Surrogate-model predictions

Compound  Method  Remark  Ideal work of separation [J/m²]
monoclinic alumina(100) covered by orthorhombic strontium hafnate (101)  surrogate r2SCAN+rVV10  -  1.82
orthorhombic copper antimony disulfide (001) covered by rhombohedral RbLaS₂(101̄4)  surrogate r2SCAN+rVV10  -  0.52
cubic argon(111) covered by hexagonal copper scandium oxide (101̄0)  surrogate r2SCAN+rVV10  -  0.15
orthorhombic barium zinc oxysulfide (010) covered by tetragonal Cu₂CdSiTe₄(001)  surrogate r2SCAN+rVV10  -  0.52
hexagonal tungsten mononitride (101̄0) covered by hexagonal PtSb(101̄0)  surrogate r2SCAN+rVV10  -  0.74
orthorhombic copper cadmium germanium sulfide (010) covered by tetragonal lead titanate (100)  surrogate r2SCAN+rVV10  -  0.53
body-centered cubic lithium(100) covered by Mn5Si3-type pentatitanium trisilicide (101̄0)  surrogate r2SCAN+rVV10  -  1.86
hexagonal indium nitride (112̄0) covered by CsCl-type VTc(100)  surrogate r2SCAN+rVV10  this method failed a lab check: work of separation  3.65
potassium(110)–niobium nitride (110) interface  surrogate r2SCAN+rVV10  this method has passed no lab check, and failed one on pairs that react  1.21
face-centered cubic gold(100) covered by cubic LaRh₂(111)  surrogate r2SCAN+rVV10  -  2.89
cubic yttrium dodecaboride (110) covered by hexagonal magnesium(0001)  surrogate r2SCAN+rVV10  -  2.53
Pm-3m ErMg(100) on Pca21 HfO2(100)  surrogate r2SCAN+rVV10  this method failed a lab check: work of separation  2.15
cubic LiZn(110) covered by orthorhombic Ag₃Sn(100)  surrogate r2SCAN+rVV10  -  1.91
rhombohedral HgIn(101̄4) covered by body-centered cubic tantalum(110)  surrogate r2SCAN+rVV10  -  2.64
H-phase Ti₂AlN(0001) covered by hexagonal technetium(101̄1)  surrogate r2SCAN+rVV10  -  5.85
orthorhombic molybdenum digermanide (100) covered by hexagonal titanium(101̄0)  surrogate r2SCAN+rVV10  -  4.26
Pd(001) on NaTaO3(001) (orthorhombic perovskite structure)  surrogate r2SCAN+rVV10  this method failed a lab check: a work of adhesion's change between two substrates  1.1
trigonal magnesium chloride (0001) covered by hexagonal AuSn(0001)  surrogate r2SCAN+rVV10  this method failed a lab check: work of separation  0.17
orthorhombic KAs(001) covered by hexagonal SrPd₅(0001)  surrogate r2SCAN+rVV10  this method failed a lab check: work of separation  1.55
bcc chromium(110) covered by hexagonal ruthenium(101̄1)  surrogate r2SCAN+rVV10  -  5.21
tetragonal hafnium dihydride (112) covered by cubic cobalt disilicide (111)  surrogate r2SCAN+rVV10  -  2.66
rhombohedral RbLaO₂(101̄4) covered by cubic PtAl(100)  surrogate r2SCAN+rVV10  this method failed a lab check: work of separation  1.04
copper(001)–molybdenum disilicide (101) interface  surrogate r2SCAN+rVV10  this method has passed no lab check, and failed one on pairs that react  3.31
P63/mmc Ru(10-11) on P4/nmm CuMnAs(100)  surrogate r2SCAN+rVV10  -  3.9